Crystal; Symmetry; Functional; Colour CIELAB (L*)
Sr3Ag2In3; Cmcm; ML-r2SCAN meta-GGA; 81.2
Mg3SN; C2/m; ML-r2SCAN meta-GGA; 54.0
La5Mg4Si4Ir; Pm; ML-r2SCAN meta-GGA; 76.9
CaRhBN; P4/nmm; ML-r2SCAN meta-GGA; 74.7
Ti2VMoAu2; P4/nmm; ML-r2SCAN meta-GGA; 80.8
Ac5In3Cu2Mo8Pt12; F-43m; ML-r2SCAN meta-GGA; 79.1
Li2ScZrPd2; P4mm; ML-r2SCAN meta-GGA; 76.6
Zr3CTe; Cmcm; ML-r2SCAN meta-GGA; 74.8
MnPdRh4; Pbam; ML-r2SCAN meta-GGA; 88.6
AlSi2SnGe4; Pmc2_1; ML-r2SCAN meta-GGA; 70.0
PdGa3Se8; C2/m; ML-r²SCAN+rVV10; 69.1
Mg17ZnSi4IrPd2Pt; F-43m; ML-r2SCAN meta-GGA; 79.5